compound	symmetry	system	functional	remark	result
non-crystalline S0.83Ga0.09Sb0.08	-	-	ML-r²SCAN+D3	a learned potential made the glass	formation energy per atom -0.10 eV/atom
Ca2PtO4	Pbam	interstitial Pt	ML-r²SCAN with HSE06 band edges	further charges may be stable	charge-state transition level (+/0) referenced to the VBM 1.53 eV
SrTeSe2	Pm	Se-site Br	ML-r²SCAN+rVV10 with HSE06 band edges	further charges may be stable	charge-state transition level (+/0) referenced to the VBM 0.93 eV
LaScZr2Ge2	P-3m1	-	ML-r2SCAN meta-GGA	-	modulus of rigidity 47.1 GPa
VPd3 on top of ZnO(10-10)	-	-	ML-r²SCAN with HSE06 band edges	this method failed a lab check	ΦBn -0.13 eV
RbLiPbO3	P2_1/m	-	ML-DD-r²SCANH with spin-orbit coupling	-	estimated Eg 3.68 eV
samarium oxyfluoride	R3	-	ML-r2SCAN meta-GGA	-	electron effective mass m* 1.35 m₀
TaRhBr4	P-42_1m	(110) face	ML-r2SCAN meta-GGA	-	NH2 adsorption energy (r2SCAN) 0.33 eV
AuAlSeS	R3m	S-on-Se antisite defect	ML-DD-RSH-CAM	further charges may be stable	charge-state transition level (0/−) referenced to the VBM 2.01 eV
amorphous Si75Nb17Al8 oxide	-	-	ML-r²SCAN+rVV10	a learned potential made the glass	formation energy per atom -2.95 eV/atom
non-crystalline strontium silicon oxynitride (Si/(Sr+Si) = 0.41, N/(N+O) = 0.4)	-	-	ML-r2SCAN meta-GGA	a learned potential made the glass	formation energy per atom -2.30 eV/atom
yttrium selenite	P-1	O-on-Se antisite defect, growth conditions most conducive to defect formation	ML-r²SCAN with HSE06 band edges	further charges may be stable	formation energy with the Fermi level at midgap 2.98 eV